Surrogate-model predictions

ML-predicted r²SCAN predicts that vacancy-assisted diffusion of substitutional Mn on Si sites in 3C-silicon carbide [F-43m] (q = +1) has a migration barrier of 5.21 eV. surrogate HSE06 predicts that the Co interstitial adjacent to substitutional F on the O site in β-gallium oxide [C2/m] has an association energy (> 0 is attractive) for F(O)• + Co(i)• → (F(O)–Co(i))•• of -0.41 eV. ML-HSE06 predicts that P on Si's site next to interstitial Cl in HfSiO4 [I41/amd] (remark: shallow levels aren't counted) has a (-2/-4) level's depth below the conduction band minimum of 0.44 eV. ML-estimated HSE06 gives Ca on Si's site next to interstitial Be in alpha-quartz SiO2 [P3221] an association energy (> 0 is attractive) for Ca(Si)′′ + Be(i)× → (Ca(Si)–Be(i))′′ of 1.02 eV. surrogate HSE06 predicts that substitutional Zn on the Zr site adjacent to substitutional Re on the Zr site in m-zirconia (remark: shallow levels aren't counted) has a (+3/+1) level relative to the valence band maximum of 0.63 eV. estimated HSE06 predicts that substitutional Si on the Sn site adjacent to substitutional Li on the Sn site in rutile tin dioxide has an association energy (> 0 is attractive) for Li(Sn)′′′ + Si(Sn)× → (Li(Sn)–Si(Sn))′′′ of 0.42 eV. ML-estimated HSE06 gives Pd on Si's site next to interstitial N in diamond cubic Si [Fd-3m] (remark: shallow levels aren't counted) a (+1/0) level relative to the valence band maximum of 0.38 eV. estimated HSE06 predicts that substitutional C on the O site adjacent to substitutional As on the O site in sapphire (alumina) has an association energy (> 0 is attractive) for As(O)• + C(O)•• → (As(O)–C(O))••• of 3.26 eV. ML-estimated r²SCAN predicts that Re migration by the interstitial mechanism in GaAs [F-43m] (zinc-blende, charge +2) has a migration barrier of 1.3 eV. ML-estimated r²SCAN predicts that interstitial Sb diffusion in wurtzite beryllium oxide [P63mc] (q = +5) has a migration barrier of 4.02 eV. ML-r²SCAN predicts that interstitial Au diffusion in ordered ferroelectric Hf0.5Zr0.5O2 [Pc] (q = +1) has a migration barrier of 1.32 eV. surrogate HSE06 predicts that C on N's site next to In on Al's site in wurtzite AlN [P63mc] (remark: shallow levels aren't counted) has a (+4/+3) level relative to the valence band maximum of 0.32 eV. ML-predicted HSE06 gives substitutional La on the Hf site adjacent to substitutional Ag on the Hf site in baddeleyite-type hafnium oxide an association energy (> 0 is attractive) for Ag(Hf)′ + La(Hf)′ → (Ag(Hf)–La(Hf))′′ of 0.59 eV. estimated HSE06 predicts that substitutional N on the S site adjacent to substitutional Hf on the Mo site in 2H-molybdenum disulfide has an association energy (> 0 is attractive) for Fermi level at the valence band maximum of 0.48 eV. estimated HSE06 gives the Na interstitial adjacent to substitutional Si on the In site in bixbyite indium oxide an association energy (> 0 is attractive) for neutral pair from neutral constituents of 0.08 eV. ML-HSE06 predicts that the O interstitial adjacent to a vacancy on the N sublattice in β-silicon nitride has an association energy (> 0 is attractive) for V(N)• + O(i)× → (V(N)–O(i))• of 2.93 eV. ML-predicted HSE06 predicts that a vacancy on the N sublattice adjacent to substitutional W on the Ga site in wurtzite gallium nitride (remark: shallow levels aren't counted) has a (+4/+3) level relative to the valence band maximum of 0.47 eV. surrogate HSE06 predicts that the P self-interstitial adjacent to substitutional Re on the In site in zinc-blende indium phosphide has an association energy (> 0 is attractive) for neutral pair from neutral constituents of 1.49 eV. ML-predicted r²SCAN gives interstitial P diffusion in anatase titanium dioxide [I41/amd] (q = -1) a migration barrier of 1.48 eV. surrogate HSE06 gives interstitial Cl next to interstitial K in zinc-blende GaP [F-43m] an association energy (> 0 is attractive) for neutral pair from neutral constituents of 1.75 eV. estimated HSE06 predicts that a vacancy on the O sublattice adjacent to substitutional P on the Zn site in wurtzite zinc oxide has an association energy (> 0 is attractive) for P(Zn)• + V(O)× → (P(Zn)–V(O))• of 0.21 eV. ML-estimated r²SCAN predicts that Se migration by the interstitial mechanism in InGaAs2 [P-4m2] (ordered zinc-blende, charge 0) has a migration barrier of 0.62 eV. ML-estimated HSE06 predicts that C on B's site next to Nb on B's site in BN [F-43m] has an association energy (> 0 is attractive) for Fermi level at the valence band maximum of -1.22 eV. surrogate HSE06 predicts that substitutional Sc on the Ce site adjacent to substitutional P on the Ce site in cubic ceria (remark: shallow levels aren't counted) has a (+2/+1) level's depth below the conduction band minimum of 2.67 eV.